Estimated by a model fitted to DFT

ML-predicted HSE06 gives a complex of a vacancy left by a missing In atom and Si substituting for Ga at nearest-neighbour separation in InGaZnO4 (space group P2/m) (an ordered alloy) a binding energy in the neutral charge state of 1.96 eV.
ML-estimated HSE06 gives the Cd_Al-N_i complex in alpha-Al2O3 a binding energy in the neutral charge state of 2.51 eV.
ML-predicted r2SCAN predicts that mobile interstitial He in Ag (fcc) has a rate-limiting migration barrier of 0.11 eV.
ML-r2SCAN gives Nb on B moving with a neighbouring V_B [-1] in cubic BN a diffusion barrier of 3.91 eV.
ML-estimated r2SCAN gives interstitial S atoms in the -2 charge state in GeO2 (rutile) a migration barrier of 0.74 eV.
ML-HSE06 predicts that W substituting for Hf directly beside B at a site normally held by Hf in HfO2 (space group Pca21) has an energy gain upon B_Hf(-2) + W_Hf(-4) → B_Hf–W_Hf(-6) of -0.31 eV.
estimated HSE06 gives Cr at an interstitial site in the first coordination shell of N on the As sublattice in zinc-blende GaAs (remark: shallow levels aren't counted) a transition level above valence band (+1/0) of 0.82 eV.
ML-predicted HSE06 predicts that the Li_Zn-Li_i complex in ZnTe (space group F-43m) has a binding energy of the pair in charge state 0 of 0.54 eV.
ML-predicted r2SCAN gives Ru_i, q = +2 in YOF (space group R-3m) (rhombohedral) a kinetic barrier to long-range diffusion of 2.42 eV.
surrogate HSE06 gives the Be_Zn-N_O pair in wurtzite ZnO a binding energy (positive if they attract) (between neutral defects) of 0.22 eV.
ML-predicted HSE06 predicts that an interstitial Be atom and a vacancy on the Ga sublattice on neighbouring sites in wurtzite GaN (remark: shallow levels aren't counted) has a +1/0 thermodynamic level (from VBM) of 0.61 eV.
estimated HSE06 predicts that Ga on N's site next to Ti on Si's site in β-Si3N4 has a pair binding energy (Ga_N(+2) + Ti_Si(0) → Ga_N–Ti_Si(+2)) of 1.39 eV.